Values estimated by a neural network for known or invented materials.

[an ML model of the study of adsorption in HSE06+D4 (starting from r2SCAN's structures)] (100) Bi2GeO5 surface (Cmc2_1, no. 36): E_ads of CO (HSE06+D4) = -0.37 eV
[ML-r²SCAN] (112) Ti4VInN2 surface (P-4m2, no. 115): E_ads(F) from r2SCAN = -2.85 eV
[an ML model of the study of adsorption in HSE06+D4 (starting from r2SCAN+rVV10's structures)] (211) ZnIn2S4 surface (I-42m, no. 121): adsorption energy ΔE_S calculated with HSE06+D4 = 0.38 eV
[ML-r²SCAN] (10-14) BaFe3 surface (R-3m, no. 166): E_ads(H) from r2SCAN = -0.65 eV
[an ML model of the study of adsorption in HSE06+D4 (starting from r2SCAN's structures)] (11-1) TiPd4C4 surface (C2/m, no. 12): adsorption energy ΔE_F calculated with HSE06+D4 = -0.74 eV
[an ML model of the study of adsorption in HSE06+D4 (starting from r2SCAN+rVV10's structures)] (26-1) Sc6GaN2 surface (C2/m, no. 12): adsorption energy ΔE_S calculated with HSE06+D4 = -3.88 eV
[ML-RPBE] (012) NbNi3Pd6 surface (P2_1, no. 4): ΔE_O (RPBE) = -0.42 eV
[an ML model of the study of adsorption in HSE06+D4 (starting from r2SCAN+rVV10's structures)] (001) Rh2TcPd surface (P4/mmm, no. 123): E_ads of CO (HSE06+D4) = -2.09 eV
[ML-RPBE] (211) NiZnBi surface (F-43m, no. 216): ΔE_N (RPBE) = 1.09 eV
[an ML model of the study of adsorption in HSE06 (starting from r2SCAN's structures)] (111) MnTi7O16 surface (P2_1/m, no. 11): E_ads of NH3 (HSE06) = -1.39 eV
[ML-RPBE] (11-23) NiAuS2 surface (P6_3/mmc, no. 194): ΔE_H (RPBE) = -0.19 eV
[an ML model of the study of adsorption in HSE06 (starting from r2SCAN+rVV10's structures)] Mn3Se2S (Cc), (22-3) surface: E_ads of CO (HSE06) = -0.45 eV